Surrogate-model predictions

- 4H-SiC, complex of Si-site In and Si-site Bi: estimated HSE06 binding energy (positive if they attract) (Fermi level at the valence band's top) 0.03 eV
- o-HfO2 (space group Pca21), complex of a Hf vacancy defect and O-site P: ML-predicted HSE06 binding energy (positive if they attract) (P_O(-1) + v_Hf(-4) → P_O–v_Hf(-5)) 0.12 eV
- α-Al2O3, complex of Al-site Na and Al-site Na: ML-predicted HSE06 binding energy (positive if they attract) (Na_Al(-1) + Na_Al(0) → Na_Al–Na_Al(-1)) 1.47 eV
- monoclinic ZrO2 (space group P21/c), Si on O's site next to Sr on Zr's site: ML-HSE06 binding energy (positive if they attract) (Si_O(+1) + Sr_Zr(-2) → Si_O–Sr_Zr(-1)) 1.17 eV